Machine-learning estimates, not calculations

ML-predicted HSE06 run on Hf0.5Zr0.5O2 in hafnia's polar orthorhombic form, with Hf and Zr in alternate (001) planes, Ag on Zr's site next to C on Zr's site finished: binding energy when E_F lies at the conduction band's bottom = -0.97 eV
estimated HSE06 run on low quartz (SiO2), Sr-on-Si substitution immediately neighbouring substitutional C on the O site finished: energy lowering upon pairing, C_O(0) + Sr_Si(-1) → C_O–Sr_Si(-1) = 2.9 eV
ML-predicted HSE06 run on germanium, substitutional P on the Ge site and a single K interstitial on neighbouring sites finished: binding energy (positive if they attract) (between neutral defects) = 0.13 eV
surrogate HSE06 run on polar orthorhombic HfO2, Na_Hf substitution paired with tantalum substituting for hafnium finished: binding energy (positive if they attract) (Na_Hf(-3) + Ta_Hf(0) → Na_Hf–Ta_Hf(-3)) = 0.21 eV
ML-HSE06 run on 4H-SiC [P63mc], As_C-Be_Si complex finished: complex binding energy with E_F at the valence band's top = 1.41 eV
estimated HSE06 run on diamond cubic Si [Fd-3m], complex of Au substituting for Si and Pt at a Si site finished: complex binding energy with E_F at the valence band's top = 1.16 eV
estimated HSE06 run on molybdenite (MoS2) [P63/mmc], Ge-on-Mo substitution with Ge on the Mo sublattice as its nearest neighbour finished: binding energy associated with Ge_Mo(-2) + Ge_Mo(-1) → Ge_Mo–Ge_Mo(-3) = -0.58 eV
ML-predicted HSE06 run on zinc-blende SiGe [F-43m], Mg_Ge substitution next to a F interstitial, an ordered alloy finished: stabilization energy of the pair in Mg_Ge(-2) + F_i(+1) → Mg_Ge–F_i(-1) = 1.49 eV
ML-HSE06 run on ZB GaAs, extra N atom between lattice sites and substitutional Na on the Ga site side by side finished: neutral-state association energy = 1.26 eV
ML-estimated HSE06 run on β-Ga2O3 [C2/m], Hf on Ga's site next to interstitial vanadium (V, which isn't a vacancy) finished: binding energy (positive if they attract) (Fermi level at the host's own trapped hole's level) = -1.17 eV
estimated HSE06 run on c-boron nitride, pair made of a vanadium interstitial and silicon on the boron site finished: association energy ((Si_B–vanadium_i)^{2+} from Si_B^{+} + vanadium_i^{+}, positive = bound) = -0.23 eV
ML-estimated HSE06 run on θ-Al2O3 [C2/m], nearest-neighbor pair of a Na_Al substitution and a N_O substitution finished: pair binding energy for a Fermi level at the valence band's top = 3.83 eV
estimated HSE06 run on monoclinic ZrO2 [P21/c], Mo atom occupying a Zr site paired with a K atom at an interstitial site finished: stabilization energy of the pair in Mo_Zr(-1) + K_i(0) → Mo_Zr–K_i(-1) = 0.58 eV
ML-predicted HSE06 run on wurtzite AlN, Fe_Al-Fe_Al pair finished: binding energy of the complex formed via Fe_Al(0) + Fe_Al(0) → Fe_Al–Fe_Al(0) = 0.2 eV
ML-HSE06 run on InGaZnO4 [P2/m], Be-on-Zn substitution next to a single O vacancy, an ordered alloy finished: E_B (neutral) = -0.05 eV
estimated HSE06 run on bixbyite In2O3, Fe_In-H_i complex finished: binding energy for all-neutral constituents = 0.94 eV
ML-predicted HSE06 run on litharge-type SnO, Fe_i-O_i complex finished: binding energy (positive if they attract) (Fermi level at mid-gap) = 0.83 eV